This document contains no calculations or measurements, only machine-learned estimates of what each named method would give. Some random noise has been added.

In this work, the dopant segregation energy (positive if the dopant prefers the semiconductor interior to every interface site) for the Sb_Si substitutional defect at the interface of Bi on Si(111) (remark: an idealized interface) at the estimated r2SCAN level is about -1.2 eV.
At the estimated r2SCAN level, the interfacial segregation energy (energy at the preferred interface site, taking the semiconductor interior as zero) for Nb (bcc) on Si(001) with interstitial Au at the interface (remark: an idealized interface) is about -3.4 eV.
Estimated r2SCAN | Fe at an interstitial site at the interface of Si(001) with an overlayer of amorphous ErLaO3 (remark: an idealized interface; a learned potential made the glass) | interface segregation energy (lowest-energy interface site minus semiconductor bulk site) | -1.04 eV
The entry for one C atom in an interstitial position at the junction of Pt and Si(001) (remark: an idealized interface) records the estimated r2SCAN solute segregation energy (energy with the dopant at its preferred interface site less that with it in the semiconductor) as -2.17 eV.
The table lists the estimated r2SCAN interface segregation energy for interstitial Ta at the SiGe(001) face beneath a layer of LaSi2 (ThSi2 type) (remark: an idealized interface) as -2.3 eV.
With estimated r2SCAN, the interface segregation energy (lowest-energy interface site minus semiconductor bulk site) for an interstitial Pd atom at the Si(110) face beneath a layer of ScCo (remark: an idealized interface) is -1.7 eV.
Going by estimated r2SCAN, the bulk-to-interface segregation energy for one S atom in place of a host Si atom placed at the Yb (fcc)-on-Si(001) interface (remark: an idealized interface) should be -3.5 eV.
System: In at a site normally held by Ge at the buried interface of Zr-covered Ge(001) (remark: an idealized interface); functional: estimated r2SCAN; bulk-to-interface transfer energy (dopant energy at the best interface site minus that in the semiconductor): -0.8 eV.
In estimated r2SCAN, the best-site segregation energy (interface minus semiconductor interior) associated with the ErSi (CrB type)/Ge(001) heterointerface hosting Be substituting for Ge (remark: an idealized interface) is -1.08 eV.
For reference, the estimated r2SCAN bulk-to-interface transfer energy (dopant energy at the best interface site minus that in the semiconductor) for an interface between Y5Ge3 and Si(001) containing interstitial Cl (remark: an idealized interface) is -4.2 eV.
Entry for interstitial Zn at the boundary between Si(001) and a film of amorphous Sc0.6La0.4O1.5 (remark: an idealized interface; a learned potential made the glass): estimated r2SCAN interfacial segregation energy (energy at the preferred interface site, taking the semiconductor interior as zero) = -2.7 eV.
If estimated r2SCAN is used for the Zn-on-Si substitution at the junction of Sb and Si(110) (remark: an idealized interface), the resulting interface segregation energy is -0.6 eV.
The entry for the Sc_i defect at the interface of Ge(001) with an overlayer of TiAl2 (relaxed from COD 1528043) (remark: an idealized interface) records the estimated r2SCAN dopant segregation energy (positive if the dopant prefers the semiconductor interior to every interface site) as about -1.9 eV.
